| Compound | Space group | System | Method | Result |
|---|---|---|---|---|
| TiSr2F8 | #97 | - | ML-r2SCAN | static permittivity 7.7 |
| CaAl2Ge2O8 | P-1 | - | ML-r2SCAN | electronic permittivity by r2SCAN 2.73 |
| single-layer GeS/In (101) | - | - | ML-r²SCAN+rVV10 | unrelaxed work of separation 0.49 J/m² |
| Cu | Fm-3m | dilute Pd solute | ML-r2SCAN | heat of solution from its element -0.33 eV |
| La4Ge2Bi2Rh7 | #166 | - | ML-r2SCAN | predicted band gap 0.00 eV |
| PuS2Br2 | C2/m | - | ML-r²SCAN+rVV10 | predicted band gap 0.56 eV |
| Sr3MoN4 | #15 | - | ML-r2SCAN | hole mass 6.3 m_e |
| Sr2SiS5 | Cm | - | ML-r²SCAN+rVV10 | energy of formation -1.56 eV per atom |